# Learned estimates of DFT results

When Cu2TiSe3·7H2O in P-1 is calculated with ML-r²SCAN+rVV10, the estimated energy gap is 1.15 eV. When ordered In0.25Al0.75Sb in #215 is calculated with ML-r²SCAN+rVV10, the mean linear CTE at room temperature is 4.8 ppm/°C. We ran ML-r²SCAN on the (110) MgTaSi surface in #129 and found that its work function is 4.01 eV. When H solute in Rh at 600 K is calculated with ML-r²SCAN, the free energy of grain boundary segregation is -0.38 eV. We ran ML-HSE06+SOC on an In0.625Al0.375As0.75Sb0.25/In0.3125Al0.5Ga0.1875As heterostructure on a (001) InP substrate (remark: this method failed a lab check) and found that its conduction band offset (In0.3125Al0.5Ga0.1875As relative to In0.625Al0.375As0.75Sb0.25) is 0.14 eV. We ran ML-r²SCAN on Pd5Rh2Cu in #139 and found that its formation energy from the elements is 0.04 eV/atom. We ran ML-r²SCAN+rVV10 with HSE06 band edges on NaHF2(01-12) [R-3m] on top of Zn2V2O7(021) [C2/m] and found that its valence band offset (NaHF2 relative to Zn2V2O7) is -2.27 eV. We ran ML-HSE06 on a learned potential's paths on fluorine diffusion via vacancies in CoF2 (cobalt(II) fluoride) in #136 (ion charge: -1, path: the easiest) and found that its E_m is 0.49 eV. When a film of crystalline NbYN2 on amorphous Al2O3 is calculated with ML-r²SCAN (remark: a learned potential made the glass; this method failed a lab check), the gate electrode EWF is 3.27 eV. When V4GaCo4Pd3Pb4 in #119 is calculated with ML-r²SCAN, the estimated energy gap is 0.00 eV. We ran ML-r²SCAN+rVV10 with HSE06 band edges on MgI2(0001) [P-3m1] on top of CdP2(010) [Pna21] and found that its valence band offset (MgI2 relative to CdP2) is -2.26 eV. When F-43m ZnS(110) on P2/c NiWO4(120) is calculated with ML-r²SCAN+rVV10 with HSE06 band edges, the valence band offset (ZnS relative to NiWO4) is 1.25 eV. When KTlBa5Nb8O26 in Cm is calculated with ML-r²SCAN, the hole effective mass m_h* is 2.37 m0. We ran ML-HSE on Mg4Ag3Ge in #34 and found that its estimated energy gap is 0.00 eV. When Ni8Si in #139 is calculated with ML-r²SCAN, the Drude plasma energy ħΩ_p is 5.36 eV. When Pm-3n Mo3Si(100) on P-3m1 Ta2C(0001) is calculated with ML-r²SCAN+rVV10 (remark: this method failed a lab check), the work of separation is 5.18 J m⁻².